# Output of a DFT surrogate for real and hypothetical materials

Task: estimate the ML-r2SCAN result for KCuPdSe5 [P2_1/m] (calculated at 300 K).
Answer: lattice heat conductivity 0.91 W m⁻¹ K⁻¹

Q: What does ML-r2SCAN give for Er2Ni2In [P4/mbm]?
A: The elastic tensor component C44 is 55.3 GPa.

Task: estimate the ML-r2SCAN result for Y10AlZn6In6Ge2 [I4/mmm].
Answer: electrical resistivity times electron MFP 38.5 ×10⁻¹⁶ Ω m²

Q: What does ML-r2SCAN+rVV10 shifted to the HSE06 gap give for C12H26I2CaN6O8 [P-1]?
A: The Abbe number is 35.6.

Q: What does ML-r2SCAN give for Y3TmMnCo9 [Pm-3m]?
A: The Θ_D is 263 K.

Q: What does ML-r2SCAN+rVV10 give for Ca2Ga2Se2Te3 [P-3m1]?
A: The electron effective mass along c is 0.39 m0.

Q: What does ML-r2SCAN+rVV10 give for Rb6O2BrCl [Cmmm]?
A: The cohesive energy of the solid is 2.84 eV/atom.

Task: estimate the ML-r2SCAN+rVV10 result for SrAl2Bi2 [I4/mmm].
Answer: hyperbolic bandwidth 0.434 eV

Q: What does ML-r2SCAN give for MnCdCo6Te8 [P-3]?
A: The specific isochoric heat capacity c_v at T = 298 K is 0.247 J/g·K.

Q: What does ML-r2SCAN+rVV10 give for Na7Ta2Nb6O57 [Pm]?
A: The Debye temperature from the first moment of the phonon density of states is 720 K.

Task: estimate the ML-r2SCAN result for IrPt6Pd [P4/mmm].
Answer: estimated band gap including spin-orbit coupling 0.00 eV

Task: estimate the ML-r2SCAN+rVV10 result for As2Te3 [Immm].
Answer: average phonon frequency 98 cm^-1